ML-r2SCAN meta-GGA gives hexagonal indium niobium nitride InNb$_{6}$N$_{3}$ in P6$_{3}$/mmc a σ$_{abs}$/V for a small spherical nanoparticle in water at λ = 700–1350 nm of 4.0 μm²/μm³.
ML-r2SCAN meta-GGA gives BaCuZnAl2 in I-4m2 a σ$_{abs}$/V for a small spherical nanoparticle in water at λ = 700–1350 nm of 6.4 μm²/μm³.
ML-r2SCAN meta-GGA predicts that UOs2Ge2 in I4/mmm has a σ$_{abs}$/V for a small spherical nanoparticle in water at λ = 700–1350 nm of 5.9 μm²/μm³.
ML-r2SCAN meta-GGA predicts that trigonal La$_{10}$Co$_{2}$Cu$_{2}$Sn$_{2}$Rh$_{3}$ in P3m1 has a σ$_{abs}$/V for a small spherical nanoparticle in water at λ = 700–1350 nm of 5.2 μm²/μm³.
ML-r2SCAN meta-GGA predicts that cubic TiLaMg$_{4}$ intermetallic in F$\bar{4}$3m has a σ$_{abs}$/V for a small spherical nanoparticle in water at λ = 700–1350 nm of 4.8 μm²/μm³.
ML-r2SCAN meta-GGA gives tetragonal Ba$_{2}$PtZn$_{7}$ intermetallic in P$\bar{4}$m2 a σ$_{abs}$/V for a small spherical nanoparticle in water at λ = 700–1350 nm of 4.3 μm²/μm³.
ML-r2SCAN meta-GGA gives rhombohedral Y$_{2}$Sc$_{3}$Ti$_{2}$Sn$_{12}$Pd$_{3}$ in R3 a σ$_{abs}$/V for a small spherical nanoparticle in water at λ = 700–1350 nm of 4.1 μm²/μm³.
ML-r2SCAN meta-GGA predicts that Sc2Pd5Rh5 in C2/m has a σ$_{abs}$/V for a small spherical nanoparticle in water at λ = 700–1350 nm of 3.3 μm²/μm³.
ML-r2SCAN meta-GGA gives orthorhombic Zr$_{6}$HfCu$_{5}$ intermetallic in Immm a σ$_{abs}$/V for a small spherical nanoparticle in water at λ = 700–1350 nm of 4.7 μm²/μm³.
ML-r2SCAN meta-GGA gives tetragonal Mg$_{2}$GaZr$_{9}$ intermetallic in P4/mmm a σ$_{abs}$/V for a small spherical nanoparticle in water at λ = 700–1350 nm of 4.1 μm²/μm³.
ML-r2SCAN meta-GGA predicts that orthorhombic Hf$_{3}$TiIn intermetallic in Cmcm has a σ$_{abs}$/V for a small spherical nanoparticle in water at λ = 700–1350 nm of 4.6 μm²/μm³.
ML-r2SCAN meta-GGA gives rhombohedral zirconium hafnium nitride Zr$_{4}$Hf$_{3}$N in R$\bar{3}$m a σ$_{abs}$/V for a small spherical nanoparticle in water at λ = 700–1350 nm of 4.8 μm²/μm³.